ML estimates for possibly hypothetical materials

* Ba2BiAlSe5 (Pnma): ML-r2SCAN modulus of rigidity (G) 16.3 GPa